Surrogate-model predictions

When a Rh(111) coating on CaSnO3(001) is calculated with ML-predicted r2SCAN+rVV10 (remark: this method failed a lab check: a work of adhesion's change between two substrates), the work of interfacial separation per unit area is 1.97 J m⁻².

We ran ML-predicted r2SCAN+rVV10 on Im-3m Cs(100) on I-4 ZnGa2Te4(100) (remark: this method failed a lab check: work of separation) and found that its interface separation energy is 1.14 J m⁻².

When an Ag2O(110)/AgInO2(01-12) junction is calculated with ML-predicted r2SCAN+rVV10, the interface separation energy is 1.34 J m⁻².

When Fm-3m TaN(100) on Fd-3m LaMg2(100) is calculated with ML-predicted r2SCAN+rVV10, the interface separation energy is 2.1 J m⁻².

When a PtTe(0001)/Y2C3(110) junction is calculated with ML-predicted r2SCAN+rVV10, the interface separation energy is 1.75 J m⁻².

When a Pb(001) coating on TaC(001) is calculated with ML-predicted r2SCAN+rVV10 (remark: this method has passed no lab check, and failed one on pairs that react), the work of interfacial separation per unit area is 0.98 J m⁻².

We ran ML-predicted r2SCAN+rVV10 on P-3m1 Co2AlSi2(01-11) on Im-3m Fe(100) and found that its interface separation energy is 3.81 J m⁻².

We ran ML-predicted r2SCAN+rVV10 on a hexagonal Co(10-11)/CaMg2Bi2(0001) junction (remark: this method failed a lab check: work of separation) and found that its interface separation energy is 1.64 J m⁻².

When a Ta2GaC(0001)/cubic ZrO2(111) junction is calculated with ML-predicted r2SCAN+rVV10 (remark: this method failed a lab check: work of separation), the interface separation energy is 2.08 J m⁻².

We ran ML-predicted r2SCAN+rVV10 on a Zn(0001)/NiSb(0001) junction and found that its interface separation energy is 2.59 J m⁻².

We ran ML-predicted r2SCAN+rVV10 on a TiSi2(111) [Fddd]/Hf3AlN(001) junction and found that its interface separation energy is 2.82 J m⁻².

We ran ML-predicted r2SCAN+rVV10 on a PtGe(011)/BaS(100) junction (remark: this method failed a lab check: work of separation) and found that its interface separation energy is 0.68 J m⁻².